crystalline Y$_{3}$Nb/a-ZrO$_{2}$ interface, with 7 interfacial O atoms per nm²; ML-r2SCAN meta-GGA (remark: a learned potential made the glass); unrelaxed W$_{sep}$: 4.03 J m-2
NiY/a-HfSiO$_{4}$ interface; ML-r2SCAN meta-GGA (remark: a learned potential made the glass); unrelaxed W$_{sep}$: 2.28 J m-2
crystalline Ti$_{3}$Nb/a-SiO$_{2}$ interface; ML-r2SCAN meta-GGA (remark: a learned potential made the glass); unrelaxed W$_{sep}$: 3.49 J m-2
Al$_{3}$Ru/a-SiO$_{2}$ interface; ML-r2SCAN meta-GGA (remark: a learned potential made the glass); unrelaxed W$_{sep}$: 0.79 J m-2
largely disordered PbMg/a-Al$_{2}$O$_{3}$ interface; ML-r2SCAN meta-GGA (remark: a learned potential made the glass); unrelaxed W$_{sep}$: 1.50 J m-2
largely disordered Ca$_{3}$Ba/a-ZrO$_{2}$ interface, with 2 interfacial O atoms per nm²; ML-r2SCAN meta-GGA (remark: a learned potential made the glass); unrelaxed W$_{sep}$: 3.69 J m-2
largely disordered Pb$_{3}$Ti/a-HfO$_{2}$ interface; ML-r2SCAN meta-GGA (remark: a learned potential made the glass); unrelaxed W$_{sep}$: 1.10 J m-2
crystalline HfW/a-HfO$_{2}$ interface, with 2 interfacial O atoms per nm²; ML-r2SCAN meta-GGA (remark: a learned potential made the glass); unrelaxed W$_{sep}$: 3.69 J m-2
Zr3Ag on amorphous Al2O3; ML-r2SCAN meta-GGA (remark: a learned potential made the glass); unrelaxed W$_{sep}$: 2.52 J m-2
Al$_{3}$Zr/a-ZrO$_{2}$ interface; ML-r2SCAN meta-GGA (remark: a learned potential made the glass); unrelaxed W$_{sep}$: 2.10 J m-2
crystalline N3TaC4 on amorphous HfSiO4 with 4.5 O/nm² between them; ML-r2SCAN meta-GGA (remark: a learned potential made the glass); unrelaxed W$_{sep}$: 2.15 J m-2
Pb$_{3}$Fe/a-SiO$_{2}$ interface; ML-r2SCAN meta-GGA (remark: a learned potential made the glass); unrelaxed W$_{sep}$: 0.04 J m-2
crystalline TaZrC2 on amorphous ZrO2; ML-r2SCAN meta-GGA (remark: a learned potential made the glass); unrelaxed W$_{sep}$: 2.06 J m-2
Ni$_{3}$Y/a-HfO$_{2}$ interface; ML-r2SCAN meta-GGA (remark: a learned potential made the glass); unrelaxed W$_{sep}$: 2.96 J m-2
crystalline VC/a-HfO$_{2}$ interface; ML-r2SCAN meta-GGA (remark: a learned potential made the glass); unrelaxed W$_{sep}$: 1.23 J m-2
largely disordered PtTi/a-Al$_{2}$O$_{3}$ interface; ML-r2SCAN meta-GGA (remark: a learned potential made the glass); unrelaxed W$_{sep}$: 3.52 J m-2